| Compound | Space group | Case | Method | Lattice contribution to the thermal conductivity with 100 nm grains [W/m-K] |
|---|---|---|---|---|
| GeB<sub>4</sub>O<sub>7</sub> | Pmn2<sub>1</sub>, orthorhombic | temp. 300 K | ML-r²SCAN | 9 |
| Rb<sub>3</sub>AsTeS<sub>3</sub> | Pnma, orthorhombic | temp. 300 K | ML-r2SCAN+rVV10 | 0.37 |
| KLiSe | P4/nmm, tetragonal | temp. 300 K | ML-r2SCAN+rVV10 | 2.7 |
| CsNd<sub>2</sub>Ag<sub>3</sub>Te<sub>5</sub> | Cmcm, orthorhombic | temp. 300 K | ML-r2SCAN+rVV10 | 0.5 |
| ScNbNi<sub>2</sub>Sn<sub>2</sub> | Pmn2<sub>1</sub>, orthorhombic | temp. 300 K | ML-r²SCAN | 6 |
| CuCa<sub>2</sub>O<sub>3</sub> | C2/m, monoclinic | temp. 300 K | ML-r²SCAN | 6 |
| Bi<sub>2</sub>Ge<sub>2</sub>Se<sub>5</sub> | P-3m1, trigonal | temp. 300 K | ML-r²SCAN | 1.2 |
| HfNiGe | F-43m, cubic | temp. 300 K | ML-r²SCAN | 10 |
| MnGa2WO8 | Cmmm | at 300 K | ML-r2SCAN+U | 6 |
| KBC<sub>4</sub>O<sub>8</sub> | Cmcm, orthorhombic | temp. 300 K | ML-r²SCAN | 1.1 |
| ordered MgTe<sub>0.8</sub>S<sub>0.2</sub> | R-3m, rhombohedral | temp. 300 K | ML-r2SCAN+rVV10 | 1.4 |
| Al<sub>5</sub>AgH<sub>2</sub>S<sub>9</sub> | P-1, triclinic | temp. 300 K | ML-r2SCAN+rVV10 | 1.4 |